# A fitted model's guesses

ML-r2SCAN run on orthorhombic β-lithium aluminate, (010) facet finished: specific surface energy = 1.64 J/m²
ML-r2SCAN run on ReRu₈ in P4/n, (001) facet finished: specific surface energy = 3.00 J/m²
ML-r2SCAN run on Sr3Ca9Ga4H2 in Pmm2, (111) surface finished: specific surface energy = 0.59 J/m²
ML-PBEsol run on Ti8Zn in C2/m, (11-1) surface finished: specific surface energy = 2.07 J/m²
ML-r2SCAN run on OsAs₃ in Im3̄, (110) facet finished: specific surface energy = 1.19 J/m²
ML-r2SCAN+U run on LaCoInO₅ in Pbam, (211) facet finished: specific surface energy = 1.10 J/m²
ML-r2SCAN+rVV10 run on KMg₂InTe₄ in I4̄, (102) facet finished: specific surface energy = 0.40 J/m²
ML-r2SCAN run on IrBi₄ in C2/c, (010) facet finished: specific surface energy = 0.33 J/m²